A fitted model's guesses for materials that may not exist (not simulated directly):

[ML-r²SCAN] a-SiO2/(Sr,Nb)O_x/a-HfO2 (Sr:Nb = 75:25 in the interlayer) (remark: a learned potential made the glass; this method failed a lab check; the HfO2 is largely crystalline): V_th shift = -0.963 V
[ML-r²SCAN] a-SiO2/(Lu,In)O_x/a-HfO2 (Lu:In = 50:50 in the interlayer) (remark: a learned potential made the glass; this method failed a lab check; the HfO2 is largely crystalline): V_th shift = -0.173 V
[ML-r²SCAN] amorphous SiO2/HfO2 with an oxide layer of Ti, at 3.6×10¹⁴ cations/cm² (remark: a learned potential made the glass; this method failed a lab check; the HfO2 is largely crystalline): V_th shift = -0.090 V
[ML-r²SCAN] amorphous SiO2/HfO2 gate stack with SrO_x dipole layer (remark: a learned potential made the glass; this method failed a lab check; the HfO2 is largely crystalline): V_th shift = -1.148 V
[ML-r²SCAN] a-SiO2/(Be,Po)O_x/a-HfO2 (Be:Po = 75:25 in the interlayer) (remark: a learned potential made the glass; this method failed a lab check; the HfO2 is largely crystalline): V_th shift = -0.409 V
[ML-r²SCAN] a-SiO2/(La,P)O_x/a-HfO2 (La:P = 50:50 in the interlayer) (remark: a learned potential made the glass; this method failed a lab check; the HfO2 is largely crystalline): V_th shift = -0.490 V
[ML-r²SCAN] a-SiO2/(Lu,Hg)O_x/a-HfO2 (Lu:Hg = 75:25 in the interlayer) (remark: a learned potential made the glass; this method failed a lab check; the HfO2 is largely crystalline): V_th shift = -0.539 V
[ML-r²SCAN] amorphous SiO2/HfO2 with an oxide layer of 50% P and 50% Nb, at 10.9×10¹⁴ cations/cm² (remark: a learned potential made the glass; this method failed a lab check; the HfO2 is largely crystalline): V_th shift = -0.392 V